According to ML-r²SCAN, calcium hydrogen difluoride (Ca(HF2)2) (Fddd) has an effective mass of holes of 7.2 m₀.
According to ML-r²SCAN, Ba2Zn2As3 (C2/m) has an effective mass of holes of 0.43 m₀.
According to ML-r2SCAN+rVV10, C6H18F3InO3S3 (P-1) has an effective mass of holes of 11.3 m₀.
At the ML-r2SCAN+rVV10 level, C8H2O3I2 (C2/c) shows an effective mass of holes of 3.4 m₀.
According to ML-r²SCAN, Sr3CdSb2O9 (P63/mmc) has an effective mass of holes of 1.81 m₀.
At the ML-r2SCAN+rVV10 level, Cs4PbCd3Cl12 (Im-3m) shows an effective mass of holes of 0.74 m₀.
At the ML-r2SCAN+U+rVV10 level, Rb2MnI3Br (P212121) shows an effective mass of holes of 3.8 m₀.
At the ML-r2SCAN+rVV10 level, C3H5CuIN3S (P21/c) shows an effective mass of holes of 7.7 m₀.
According to ML-r2SCAN+U, CaSrNiF6 (P42nm) has an effective mass of holes of 29.6 m₀.
At the ML-r2SCAN+U level, KLi2Cr3O6 (Fddd) shows an effective mass of holes of 8.5 m₀.
At the ML-r2SCAN+rVV10 level, RbCu2SbCl6 (R-3) shows an effective mass of holes of 19.0 m₀.
According to ML-r2SCAN+rVV10, Au4BrF3 (Cmm2) has an effective mass of holes of 0.79 m₀.
At the ML-HSE06 with spin-orbit coupling where it matters, averaged at 300 K, over all directions level, RaAgCuPS4 (Ima2) shows an average hole effective mass (HSE06) of 0.98 m₀.
At the ML-r²SCAN level, AgBe2ScF8 (R-3) shows an effective mass of holes of 32 m₀.
According to ML-r2SCAN+U+rVV10, Tl2MoIBr5 (I4mm) has an effective mass of holes of 1.28 m₀.
According to ML-r2SCAN+rVV10, TlSrO2Br (P21/m) has an effective mass of holes of 3.3 m₀.
According to ML-r2SCAN+rVV10, Sr3SnSe4 (I4/mmm) has an effective mass of holes of 0.163 m₀.
According to ML-r²SCAN, CaAuYS3 (P-1) has an effective mass of holes of 0.73 m₀.
At the ML-r2SCAN, averaged at 300 K, over all directions level, sodium nickel phosphate (NaNiPO4) (Fdd2) shows a direction-averaged hole mass of 8.4 m₀.
According to ML-r2SCAN+rVV10, Sn4H8Cl2CrAs2O4 (C2/c) has an effective mass of holes of 8.2 m₀.
According to ML-r²SCAN, ordered Sr1.5Ca0.5ReN3 (P-3m1) has an effective mass of holes of 1.63 m₀.
According to ML-r2SCAN+rVV10, CsTh2Sb3 (P21/m) has an effective mass of holes of 0.88 m₀.
At the ML-r2SCAN+U level, K3Zn2MnF9 (P4/mmm) shows an effective mass of holes of 2.88 m₀.
At the ML-r²SCAN level, Mg2Co3CrS8 (R-3m) shows an effective mass of holes of 4.3 m₀.